# Values estimated by a neural network for real and hypothetical materials

[ML-r2SCAN] trigonal Ac₆ZnGe₂S₁₄ (P3): binding energy of the electron polaron = 58 meV
[ML-r²SCAN+rVV10] SiInSe2 (I-42m): tensile modulus = 23.5 GPa
[ML-r2SCAN] orthorhombic Li₄Tb₃Sn₄ (Immm): spin-orbit-corrected cohesive energy E_coh = 3.52 eV per atom
[ML-HSEsol] hexagonal Zr₃GeO₈ (P6̄m2): total magnetic moment per atom = 0.000 μB/atom
[ML-r2SCAN] Ba14La2Ni4RuAu7 (C2/m): Debye temp. = 125 K
[ML-r2SCAN] La2Pt4Ga3As (P-4m2): real part of the dielectric function at 633 nm = -4.9
[ML-r2SCAN] hexagonal FeNi₆Au₂ (P6̄2m): Im ε_inter at ħω = 5 eV = 5.25
[ML-r²SCAN+rVV10] HfIr₃(100)/Nb₃Ge(100): Φ(HfIr₃) − Φ(Nb₃Ge) = 1.28 eV
[ML-r2SCAN] Mg3Pd3Sn (R-3c): ρλ along the worst axis = 17.0 ×10⁻¹⁶ Ω m²
[ML-r2SCAN] tetragonal SrSb₂O₄ (I4₁/a), (001) face, from the bulk band edges: electron affinity χ = 2.22 eV
[ML-r²SCAN+rVV10] LiInSnSe3 (Cmcm): energy separation between the two highest valence bands = 0.237 eV
[ML-r²SCAN+rVV10] triclinic Nb₂IrSe₆ (P1): root-mean-square Fermi velocity = 2.76 ×10⁵ m/s
[ML-r²SCAN+rVV10] C2/m TaAs2(10-1) on Fm-3m Cu(111): Φ(TaAs₂) − Φ(Cu) = 0.22 eV
[ML-r2SCAN] Rh2WAs (P42/m): reflectance at 450 nm = 55.0 %
[ML-r²SCAN+U] CaCu3Mn3MoO12 (R-3): volume scaling exponent of the magnetic moment = 0.69
[ML-r2SCAN] hexagonal La₁₀Sn₃Bi₃ (P6̄2m): spin-orbit-corrected cohesive energy E_coh = 4.19 eV per atom
[ML-r2SCAN] hexagonal TaAlGa (P6₃/mmc): minimum principal-axis bare plasma energy ħω_p,min = 3.99 eV
[ML-r²SCAN+rVV10] Al₃Sc(111)/Sc₂O₃(110) (bixbyite structure) interface (remark: this method failed a lab check): angle of contact = 105 °
[ML-r2SCAN] NaPbPt6O8 (F-43m): Im ε_inter at ħω = 3 eV = 8.3
[ML-r2SCAN] hexagonal Sc₂NiSi₂ (P6₃/mmc): root-mean-square Fermi velocity = 3.31 ×10⁵ m/s
[ML-r2SCAN] CaNiAs (C2/m): 33 component of the elastic stiffness tensor in Voigt notation = 118 GPa
[ML-r2SCAN] monoclinic La₃Zr₂Sb₃ (P2/m): reflectance at 650 nm = 43.5 %
[ML-r2SCAN] orthorhombic RbCrZrSe₄ (Pmc2₁): energy separation to the next valence band of the same spin = 0.019 eV
[ML-HSE06 + spin-orbit coupling] In0.375Ga0.625As0.3125P0.6875/GaAs on In0.125Al0.875As(001): estimated E_g(GaAs) = 1.14 eV
[ML-r²SCAN+rVV10] In2Cu4As2Se7 (I-42m): tensile modulus = 58 GPa
[ML-r2SCAN] orthorhombic BaErNi₄B₈ (Immm): tensile modulus = 275 GPa
[ML-r2SCAN] rhombohedral SrIr₂Al (R3̄m): ρλ along the worst axis = 55 ×10⁻¹⁶ Ω m²
[ML-r²SCAN shifted to the HSE06 gap] orthorhombic copper selenate (Pnma): Abbe's number = 27.6
[ML-r²SCAN+rVV10] trigonal DyAgS₂ (P3̄m1): phonon free energy at 50 K = 27.2 meV atom⁻¹
[ML-r2SCAN] tetragonal ZrY₂In₃ (P4/mmm): inverse volume compressibility = 72 GPa
[ML-r²SCAN+U] SnAs2O7 (P212121): 33 component of the elastic stiffness tensor in Voigt notation = 87 GPa
[ML-r²SCAN+U+rVV10] PaRuI6 (C2/m): total magnetic moment per atom = 0.001 μB/atom